Surrogate-model predictions

The Na-Sc pair (Na_Hf–Sc_Hf) in baddeleyite-type hafnia was studied in ML-predicted HSE06, where its binding energy of the complex ((Na_Hf–Sc_Hf)[-] formed from Na_Hf[0] + Sc_Hf[-], energy released on pairing) equals 0.58 eV. The In-Sb pair (In_Zr–Sb_Hf) in HfZrO4 (HZO) (Pc) (ordered alloy structure) was studied in ML-HSE06, where its binding energy of the complex (neutral defects, energy released on pairing) equals 3.82 eV. C on Al's site next to interstitial Cu in alpha-Al2O3 (R-3c) was studied in ML-estimated HSE06, where its binding energy of the complex ((C_Al–Cu_i)[+] formed from C_Al[0] + Cu_i[+], energy released on pairing) equals 1.94 eV.